Estimated by a model fitted to DFT

Calculations on a tantalum–carbon defect pair (Ta_C–C_Si) in 4H-SiC with estimated DFT-HSE06 (remark: shallow levels aren't counted) yield a (0/1−) CTL below the CBM of 0.31 eV. Calculations on N on O's site next to a vacancy of Hf in HfO2 in Pca21 with estimated DFT-HSE06 (remark: shallow levels aren't counted) yield a (1−/3−) CTL below the CBM of 3.13 eV. Calculations on an iron–boron defect pair (Fe_i–B_Al) in wurtzite AlN in No. 186 with estimated DFT-HSE06 (remark: shallow levels aren't counted) yield a (2+/1+) CTL below the CBM of 3.89 eV.